monolayer MoSSe (Se side down) on Ir(100)
functional: ML-r2SCAN+rVV10
unrelaxed W_sep: 1.59 J/m²

(10-11)-oriented Ti9Re4As surface (P63/mmc, No. 194)
functional: ML-DFT-r2SCAN
surface energy: 2.32 J/m²

a-Si0.75Hf0.25O1.04N0.64
functional: ML-DFT-r2SCAN
remark: a learned potential made the glass
ε(0): 8.7

Mg7Al15Ag2Rh (P3m1, No. 156)
functional: ML-DFT-r2SCAN
Drude plasma frequency: 4.25 eV

In0.625Al0.375As/In0.375Al0.625Sb on InP(001)
functional: ML-HSE06 + SOC
remark: this method failed a lab check
hole barrier from In0.625Al0.375As into In0.375Al0.625Sb: -0.92 eV

double-layer TiSiTe
functional: ML-r2SCAN+rVV10
remark: this method failed a lab check
separation energy per unit area: 0.459 J/m²

amorphous As35Sb39S12Se14
functional: ML-r2SCAN+rVV10
remark: a learned potential made the glass
ρ: 5.20 g cm⁻³

CsRb2Al3Si14 (R-3, No. 148), antisite Cs on the Al sublattice, in the growth regime where the defect forms most readily
functional: ML-r2SCAN with HSE06 band edges
remark: further charges may be stable
ΔHf (EF = E_VBM + Eg/2): 3.57 eV

Si8H12O3 (P-1)
functional: ML-r2SCAN+rVV10
effective hole mass: 2.88 mₑ

Se impurity in Mo at T = 850 K
functional: ML-DFT-r2SCAN
Gibbs energy of GB segregation: -1.42 eV

Ba4CuAl2 (R-3m, No. 166)
functional: ML-r2SCAN, quasi-harmonic to first order
mean linear thermal expansion coefficient at 300 K from r2SCAN: 19.8 ×10⁻⁶ K⁻¹

BSiSe3 (P-31m, No. 162), Se vacancy hopping, ion charge: -2, path: the easiest
functional: ML-r2SCAN+rVV10 on a learned potential's paths
migration barrier: 1.46 eV